- MgV2O3 (#44): ML-r²SCAN hole effective mass m_h* 7 m_e
- (01-1)-oriented ZnS2O7 surface (#2), from the bulk band edges: ML-r²SCAN ionisation energy 9.5 eV
- (100)-oriented AuOF surface (#12), from the bulk band edges: ML-HSE06 ionisation energy 8.7 eV
- TlBr (110)/Ge (111) interface: ML-r2SCAN+rVV10 (remark: this method failed a lab check) work of separation W_sep 0.8 J m⁻²
- Ga2GeO5 (#63), Ni on the Ga site: ML-r2SCAN with HSE06 band edges (remark: further charges may be stable) (-/0) charge transition level above the VBM 2.4 eV
- SrCoRhAs2 (#119): ML-r²SCAN enthalpy of formation -0.8 eV atom⁻¹
- SrVPd2Si2 (#164): ML-r²SCAN shear modulus G 47 GPa
- Mg2Ti3VN6 (#164), neutral N monovacancy, N-rich limit: ML-r²SCAN formation energy 2.7 eV